formula, theory, remark, n-type SBH [eV]
monolayer ZrNCl on Ru(11-20), ML-r2SCAN+rVV10 with HSE06 band edges, this method failed a lab check, 0.00
Ca2N–WS2 monolayer interface, ML-r2SCAN+rVV10 with HSE06 band edges, this method failed a lab check, 0.42
monolayer WSSe (S side down) on Tl(10-10), ML-r2SCAN+rVV10 with HSE06 band edges, this method failed a lab check, 0.24
NbN(100)–SnS monolayer interface, ML-r2SCAN+rVV10 with HSE06 band edges, this method failed a lab check, 0.53
Pd(100)–BiOBr monolayer interface, ML-r2SCAN+rVV10 with HSE06 band edges, this method failed a lab check, -0.23
RhTe2–MoS2 monolayer interface, ML-r2SCAN+rVV10 with HSE06 band edges, this method failed a lab check, 0.81
monolayer PdSe2 on V(110), ML-r2SCAN+rVV10 with HSE06 band edges, this method failed a lab check, 1.13
AuIn2(111)–GeSe monolayer interface, ML-r2SCAN+rVV10 with HSE06 band edges, this method failed a lab check, 0.81